Approximate values: calculated results with some random noise added.

The value we adopt for the approximate r²SCAN+rVV10 work of separation without relaxation of monolayer phosphorene supported on VN(100) is about 0.99 J/m^2.
Approximate r²SCAN+rVV10 puts the work of separation without relaxation for monolayer WSi2N4 supported on Sn(100) at about 0.36 J/m^2.
The approximate r²SCAN+rVV10 data give the work of separation without relaxation for monolayer PtTe2 supported on Sb(0001) as 0.04 J/m^2.
The approximate DFT-r2SCAN number for the ideal work of separation with unrelaxed surfaces of BaMg on amorphous HfSiO4 (remark: a learned potential made the glass) is about 1.79 J/m^2.
What does approximate DFT-r2SCAN give for the ideal work of separation with unrelaxed surfaces of a crystalline NiW/HfSiO4 stack, interfacial oxygen 4.5 nm⁻² (remark: a learned potential made the glass)? 1.3 J/m^2.
The value we adopt for the approximate DFT-r2SCAN ideal work of separation with unrelaxed surfaces of a crystalline Zr3Tl/HfO2 stack, interfacial oxygen 2 nm⁻² (remark: a learned potential made the glass) is about 4.1 J/m^2.
For the work of separation without relaxation for monolayer PtSe2 supported on VTe2, the approximate r²SCAN+rVV10 value is about 0.57 J/m^2.
The approximate r²SCAN+rVV10 result for the work of separation without relaxation of monolayer WSSe (S side down) supported on Td-WTe2 is about 0.5 J/m^2.
The short answer is that the approximate DFT-r2SCAN ideal work of separation with unrelaxed surfaces for a crystalline TaAlN2/Al2O3 stack, interfacial oxygen 2 nm⁻² (remark: a learned potential made the glass) is 3.75 J/m^2.
Checked the approximate DFT-r2SCAN ideal work of separation with unrelaxed surfaces for crystalline W3Mo on amorphous Al2O3 with 2 O/nm² between them (remark: a learned potential made the glass) and got 1.81 J/m^2.
We report the approximate DFT-r2SCAN ideal work of separation with unrelaxed surfaces for GaLu on amorphous ZrO2 (remark: a learned potential made the glass) as 4.47 J/m^2.
Q: What is the approximate DFT-r2SCAN ideal work of separation with unrelaxed surfaces for largely disordered Al3Ta on amorphous HfO2 with 7 O/nm² between them (remark: a learned potential made the glass)? A: 3.18 J/m^2.
Going by approximate DFT-r2SCAN, the ideal work of separation with unrelaxed surfaces for a crystalline Zr3NbC4/Al2O3 stack, interfacial oxygen 2 nm⁻² (remark: a learned potential made the glass) should be about 3.3 J/m^2.
Entry for monolayer Bi2Te3 supported on Ru(0001) (remark: the sheet didn't stay whole): approximate r²SCAN+rVV10 work of separation without relaxation = about 2.64 J/m^2.
Next is a HfZr/SiO2 stack (remark: a learned potential made the glass), where approximate DFT-r2SCAN puts the ideal work of separation with unrelaxed surfaces at about 2.56 J/m^2.
Turning to a largely disordered CrSr/ZrO2 stack, interfacial oxygen 2 nm⁻² (remark: a learned potential made the glass), the approximate DFT-r2SCAN ideal work of separation with unrelaxed surfaces amounts to about 2.98 J/m^2.
